Surrogate-model predictions

Q: What does ML-r2SCAN+rVV10 give for LiPb (01-12) [R-3m] grown on YNi2 (110) [Fd-3m]?
A: The work of separation W_sep is 2 J/m2.

Q: What does ML-r2SCAN+rVV10 give for La (001) on top of TaN (001) (rock salt structure) (remark: this method has passed no lab check, and failed one on pairs that react)?
A: The work of separation W_sep is 2 J/m2.

Task: estimate the ML-r2SCAN+rVV10 result for HoTe (100) [Fm-3m] grown on V2GaC (10-10) [P63/mmc].
Answer: work of separation W_sep 1.3 J/m2

Task: estimate the ML-r2SCAN+rVV10 result for Fm-3m NbC(100) on I-4 Ni3P(100).
Answer: work of separation W_sep 2.8 J/m2

Q: What does ML-r2SCAN+rVV10 give for CuAu (101) on top of Mo2C (110) (ζ-Fe2N structure) (remark: this method has passed no lab check, and failed one on pairs that react)?
A: The work of separation W_sep is 3.2 J/m2.

Task: estimate the ML-r2SCAN+rVV10 result for Fd-3m Bi2Ru2O7(111) on P-6m2 GaSe(0001) (remark: this method failed a lab check: work of separation).
Answer: work of separation W_sep 0.6 J/m2

Task: estimate the ML-r2SCAN+rVV10 result for TaAs2 (20-1) [C2/m] grown on BeS (100) [F-43m] (remark: this method failed a lab check: work of separation).
Answer: work of separation W_sep 0.8 J/m2

Q: What does ML-r2SCAN+rVV10 give for TbAsO4 (110) [I41/amd] grown on PtS (110) [P42/mmc]?
A: The work of separation W_sep is 0.7 J/m2.

Task: estimate the ML-r2SCAN+rVV10 result for Au (100) [Fm-3m] grown on YGe3 (001) [Cmcm].
Answer: work of separation W_sep 2.2 J/m2

Q: What does ML-r2SCAN+rVV10 give for NiTe2 (0001) [P-3m1] grown on LiZn (111) [Fd-3m]?
A: The work of separation W_sep is 0.9 J/m2.

Task: estimate the ML-r2SCAN+rVV10 result for P4mm PbTiO3(100) on P-3m1 SrZn2P2(10-11).
Answer: work of separation W_sep 1.2 J/m2

Task: estimate the ML-r2SCAN+rVV10 result for SeO2 (100) [P42/mbc] grown on IrF3 (0001) [R-3c].
Answer: work of separation W_sep 1 J/m2

Q: What does ML-r2SCAN+rVV10 give for F-43m HfPdSn(110) on P21/c Ba2TiO4(10-1)?
A: The work of separation W_sep is 1.9 J/m2.

Task: estimate the ML-r2SCAN+rVV10 result for GaSe (0001) [P-6m2] grown on ZnF2 (100) [P42/mnm].
Answer: work of separation W_sep 0.3 J/m2

Task: estimate the ML-r2SCAN+rVV10 result for Ta2Ni (211) [I4/mcm] grown on LaB6 (111) [Pm-3m].
Answer: work of separation W_sep 3.5 J/m2

Q: What does ML-r2SCAN+rVV10 give for Gd2Ti2O7 (100) [Fd-3m] grown on BaS3 (001) [P-421m]?
A: The work of separation W_sep is 0.9 J/m2.

Q: What does ML-r2SCAN+rVV10 give for BaO (100) [Fm-3m] grown on HgCdTe2 (100) [P-4m2] [zincblende (110)]?
A: The work of separation W_sep is 0.5 J/m2.

Task: estimate the ML-r2SCAN+rVV10 result for R-3m PtCoO2(01-12) on Pm-3m YbIn(110).
Answer: work of separation W_sep 2.5 J/m2

Q: What does ML-r2SCAN+rVV10 give for Pt (111) on top of Na2O (110) (antifluorite structure) (remark: this method failed a lab check: a work of adhesion's change between two substrates)?
A: The work of separation W_sep is 1.3 J/m2.

Task: estimate the ML-r2SCAN+rVV10 result for P6222 NbSi2(0001) on P63/mmc Cr2AlC(0001).
Answer: work of separation W_sep 5.5 J/m2

Task: estimate the ML-r2SCAN+rVV10 result for P4/nmm CuMnAs(100) on Pbam Ru5Si3(100).
Answer: work of separation W_sep 3.3 J/m2

Task: estimate the ML-r2SCAN+rVV10 result for MnPt (110) [P4/mmm] grown on LaAlO3 (110) [Pm-3m] (remark: this method failed a lab check: work of separation).
Answer: work of separation W_sep 1.6 J/m2

Task: estimate the ML-r2SCAN+rVV10 result for Cmcm TiSi2(021) on Fm-3m RaF2(111) (remark: this method failed a lab check: work of separation).
Answer: work of separation W_sep 1 J/m2

Q: What does ML-r2SCAN+rVV10 give for Hf2Ge (101) [I4/mcm] grown on AlGaN2 (100) [Pmc21] [wurtzite (11-20)] (remark: this method failed a lab check: work of separation)?
A: The work of separation W_sep is 2.5 J/m2.

Q: What does ML-r2SCAN+rVV10 give for CuCl (110) [F-43m] grown on CaGe2O5 (10-1) [P-1]?
A: The work of separation W_sep is 0.8 J/m2.

Task: estimate the ML-r2SCAN+rVV10 result for Ta2Si (211) [I4/mcm] grown on AlSb (100) [F-43m] (remark: this method failed a lab check: work of separation).
Answer: work of separation W_sep 2.3 J/m2

Task: estimate the ML-r2SCAN+rVV10 result for ZrAl3 (101) [I4/mmm] grown on Ni2Si (001) [Pnma].
Answer: work of separation W_sep 3.7 J/m2

Task: estimate the ML-r2SCAN+rVV10 result for La (0001) [P63/mmc] grown on Sb (0001) [R-3m].
Answer: work of separation W_sep 1.4 J/m2

Task: estimate the ML-r2SCAN+rVV10 result for FeF2 (001) [P42/mnm] grown on Ca4As2O (001) [I4/mmm].
Answer: work of separation W_sep 2.2 J/m2

Task: estimate the ML-r2SCAN+rVV10 result for Fe (110) [Im-3m] grown on Pd7Se4 (100) [P21212].
Answer: work of separation W_sep 3 J/m2

Task: estimate the ML-r2SCAN+rVV10 result for ZrMo2 (110) [Fd-3m] grown on LaMg2 (110) [Fd-3m].
Answer: work of separation W_sep 2.8 J/m2

Task: estimate the ML-r2SCAN+rVV10 result for TaS2 (0001) [P63/mmc] grown on Pt2Ge (11-21) [P-62m].
Answer: work of separation W_sep 1.1 J/m2